Machine-learning estimates, not calculations

{"formula": "P4/mmm SrNb4O6(001) on C2/m Ga2O3(100)", "xc": "ML-predicted r2SCAN+rVV10", "remark": "this method failed a lab check: work of separation", "work of separation [J/m²]": 1.55}
{"formula": "CsCl-type PrCd(110)/hexagonal BN(0001) junction", "xc": "ML-predicted r2SCAN+rVV10", "remark": "this method failed a lab check: work of separation", "work of separation [J/m²]": 0.31}
{"formula": "trigonal ThCu2P2(10-11)/trigonal HfS2(0001) junction", "xc": "ML-predicted r2SCAN+rVV10", "work of separation [J/m²]": 0.64}
{"formula": "P4/nmm Ta2Se(001) on P42/mnm MoO2(001)", "xc": "ML-predicted r2SCAN+rVV10", "work of separation [J/m²]": 1.06}
{"formula": "TiO2-terminated BaTiO3(001)–Re(0001) interface", "xc": "ML-predicted r2SCAN+rVV10", "remark": "this method failed a lab check: a work of adhesion's change between two substrates", "work of separation [J/m²]": 2.15}
{"formula": "orthorhombic V2B3(010)/tetragonal Mo3B2(100) junction", "xc": "ML-predicted r2SCAN+rVV10", "work of separation [J/m²]": 5.83}
{"formula": "hexagonal ZrNi3(0001)/B2 ErMg(100) junction", "xc": "ML-predicted r2SCAN+rVV10", "work of separation [J/m²]": 3.26}
{"formula": "rock salt-type TaN(110)–CuPd(110) interface", "xc": "ML-predicted r2SCAN+rVV10", "remark": "this method has passed no lab check, and failed one on pairs that react", "work of separation [J/m²]": 3.8}